Surrogate-model predictions for real and hypothetical materials

ordered Hg<sub>0.5</sub>Zn<sub>0.5</sub>Se (Pna2<sub>1</sub>, #33), interstitial H (H<sub>i</sub>), in the growth that favours it most / ML-r2SCAN+rVV10 with HSE06 band edges (remark: further charges may be stable) / midgap formation energy: 1.18 eV
In<sub>5</sub>As<sub>3</sub>S<sub>3</sub> (Pmm2, #25) / ML-r2SCAN+rVV10 / hole effective mass m<sub>p</sub>*: 0.56 mₑ
CeScC5O10 (P21/c) / ML-r2SCAN+U / average electron effective mass: 9.8 mₑ
TiB (210)/BAs (110), fit 2 / ML-r2SCAN+rVV10 with HSE06 band edges (remark: this method failed a lab check) / n-type barrier height: 1.19 eV